A machine-learned model estimated all of the following values to approximate the stated functional; they are not calculations or measurements. Some random noise has been added.

ML-predicted r²SCAN puts the segregation energy (best interface site versus semiconductor bulk, negative values favour pile-up) for Ga on the Si sublattice at the junction of WSi₂ and Si (001) (remark: an idealized interface) at about -0.2 eV.
If ML-predicted r²SCAN is used for substitutional Bi in the interfacial region of Er₅Si₃/Si (001) (remark: an idealized interface), the resulting dopant segregation energy is -1.0 eV.
Entry for one Cr atom in an interstitial position at the plane of contact between RhGa (relaxed from COD 1540930) and Si (111) (remark: an idealized interface): ML-predicted r²SCAN interfacial segregation energy = -1.6 eV.
ML-predicted r²SCAN predicts the best-site segregation energy (interface minus semiconductor interior) for a substitutional In atom at the SiGe (110) face beneath a layer of PtGa₂ (remark: an idealized interface) to be -1.65 eV.
Next is N at a site normally held by Si where Ru meets SiGe (110) (remark: an idealized interface), where ML-predicted r²SCAN puts the interface segregation energy (lowest-energy interface site minus semiconductor bulk site) at about -2.1 eV.
The ML-predicted r²SCAN prediction for the best-site segregation energy of TiAl₃ on Ge (001) with Al at an interstitial site at the interface (remark: an idealized interface) is -1.8 eV.
With exchange and correlation described by ML-predicted r²SCAN, the interface segregation energy (referenced to the dopant inside the semiconductor, negative if the best interface site attracts it) for an interface between Ti₀.₈Si₀.₂O₂ and SiGe (001) containing one Au atom in an interstitial position (remark: an idealized interface; a learned potential made the glass) is about -0.9 eV.
Q: What is the ML-predicted r²SCAN interfacial dopant segregation energy for an extra Mn atom between lattice sites where Lu meets Si (001) (remark: an idealized interface)? A: -2.06 eV.
The ML-predicted r²SCAN best-site segregation energy for a single Al atom replacing Ge at the buried interface of Ni₂Si-covered Ge (001) (remark: an idealized interface) is about -0.3 eV.
Turning to Te occupying one Si site sitting between the In (body-centred tetragonal) film and the SiGe (001) surface (remark: an idealized interface), the ML-predicted r²SCAN interface segregation energy (lowest-energy interface site minus semiconductor bulk site) amounts to -1.3 eV.
Note on Li at an interstitial site at the junction of Nb (bcc) and Si (110) (remark: an idealized interface): minimum segregation energy (interface minus semiconductor interior, at the most favourable site) with ML-predicted r²SCAN is -0.55 eV.
